# Predictions of a model fitted to DFT (not calculations)

compound, functional, remark, threshold shift [V]
amorphous SiO2–HfO2 dielectric stack incorporating a layer of Ag–Nb–O with cation fractions of 50% Ag and 50% Nb, ML-r2SCAN meta-GGA, a learned potential made the glass; this method failed a lab check; the HfO2 is largely crystalline, -0.636